# Properties predicted by machine learning for materials that may not exist

compound & symmetry & system & theory & remark & result \\
\hline
Cu4MnGe & I422 & - & ML-r²SCAN & - & bulk modulus 133 GPa \\
monoclinic Be$_2$ZnSe$_3$ & Cc, no. 9 & at a temperature of 300 K & ML-r²SCAN & - & isotopically pure lattice thermal conductivity 21.5 W/(m K) \\
HfNbSi2 & Pmc21 & - & ML-r²SCAN & - & shear modulus 100 GPa \\
amorphous Ni51Ge30Hf19 oxide & - & - & ML-r²SCAN+rVV10 & a learned potential made the glass & density 6.17 g/cm³ \\
Ba0.5Pb0.5TiO3/Ba0.5Sr0.5Sn0.5Ti0.5O3 on SrTiO3(001) & - & - & an ML model of a dielectric-dependent hybrid with spin–orbit coupling & this method failed a lab check & hole barrier from the first layer into the second 1.37 eV \\
a-Ta$_{0.53}$Ga$_{0.38}$Ba$_{0.09}$O$_{1.985}$ & - & - & ML-r²SCAN+rVV10 & a learned potential made the glass & density 6.62 g/cm³ \\
monoclinic Nb$_3$InO$_9$ & C2/c, no. 15 & - & ML-r²SCAN & without LO-TO splitting & highest zone-center phonon 976 cm-1 \\
amorphous B$_{34}$Ga$_{66}$ alloy & - & - & ML-r²SCAN & a learned potential made the glass; the modulus is about 15% above a fully relaxed glass's & Young's modulus 94 GPa \\
Ti2InCuNi2Rh2 & R3m & Rh migration by the vacancy mechanism, path: the easiest & ML-r²SCAN on a learned potential's paths & - & migration barrier 1.37 eV \\
tetragonal Fe$_8$K$_5$S$_{10}$ & I4/m, no. 87 & vacant iron site & ML-r²SCAN with HSE06 band edges & further charges may be stable & transition level above valence band (0/-1) 0.73 eV \\
a-SiO$_2$/a-HfO$_2$ heterostructure with a ternary oxide interlayer of 50 cation% La and 50 cation% Bi & - & - & ML-r²SCAN & a learned potential made the glass; this method failed a lab check; the HfO2 is largely crystalline & threshold shift -0.713 V \\
film of LaBi(100) on Ba$_2$HfS$_4$(001), fit 2 & - & - & ML-r²SCAN+rVV10 & this method failed a lab check & work of separation 0.59 J/m² \\
rhombohedral CaBiP2Pd & #166 & - & ML-r²SCAN & - & shear modulus 25.6 GPa \\
monoclinic ScCa$_3$BSiS$_8$ & C2/c, no. 15 & - & ML-r²SCAN & - & formation energy -1.68 eV/atom \\
a-Nb$_{0.57}$Ti$_{0.43}$O$_{2.285}$ & - & - & ML-r²SCAN with HSE06's shift & a learned potential made the glass; this method failed a lab check & predicted Tauc gap 4.08 eV \\
orthorhombic AgPtMg$_3$ & Cmcm, no. 63 & (001) surface & ML-r²SCAN & - & work function 3.82 eV \\
trigonal Cu$_8$HfGa$_3$ & P3m1, no. 156 & (01$\bar{1}$3) surface & ML-r²SCAN & - & surface energy 1.52 J/m2 \\
a-Si$_{0.94}$Hf$_{0.06}$O$_x$N$_y$ (N/(N+O) = 0.3) & - & - & ML-r²SCAN+rVV10 & a learned potential made the glass & formation energy -2.34 eV/atom \\
Ta3Zn7PdRh3 & Cmmm & - & ML-r²SCAN & - & shear modulus 65 GPa \\
monoclinic C$_6$H$_{19}$N$_4$O$_7$P & P2$_1$, no. 4 & - & ML-HSE & - & predicted band gap 6.48 eV \\
cubic As$_2$PtRh & Im$\bar{3}$m, no. 229 & (110) surface & ML-RPBE & - & adsorption energy of O by RPBE 1.02 eV \\
film of Pr$_2$O$_2$Se(01$\bar{1}$1) on Sr$_3$Sn$_2$O$_7$(100) & - & - & ML-r²SCAN+rVV10 & this method failed a lab check & work of separation 0.86 J/m² \\
AgZnAlTe3 & Cm & neutral Ag vacancy, Ag-rich & ML-r²SCAN & - & formation energy 0.26 eV \\
In$_{0.5625}$Al$_{0.0625}$Ga$_{0.375}$As–In$_{0.5}$Al$_{0.5}$As$_{0.25}$P$_{0.75}$ heterointerface grown on In$_{0.6875}$Ga$_{0.3125}$As(001) & - & - & ML-HSE06 with spin–orbit coupling & this method failed a lab check & electron barrier from the first layer into the second 0.71 eV \\